Estimates, from a fitted model

compound | ML-estimated ionisation potential [electron-volts]
O2SbTl is 5.3
I3Ir (C2/m) is 5.8
Si0.49Ge0.51 is 5.2
Au2C4CdN4O4 is 7.2
Mg0.8Ni0.2O is 5.7
ZrS0.46Se1.54 is 6.4
CCuNO is 6.3
manganese monochloride is 5.9
Ba7Sc3NbSi2P12 is 3.7
K2LiI3 is 6.6
BrZn (F-43m) is 6.8
magnesium germanium phosphide is 5.7
BaTi0.98Ru0.02O3 is 6.6
zirconium tetrabromide is 7.7
CH6NSnF3 is 7.4
CH6NZrCl3 (Pc) is 7.5
B0.01Ga0.99As is 5.4
Br3CoRb is 6.1
La3Ga2N5 (P21/c) is 4.2
CsF6FeYb is 5.6
As7I28K9Se is 5.8
Na5NdS4 is 4.7
Br2C4K2N4Pd is 6.8
CePS is 4.7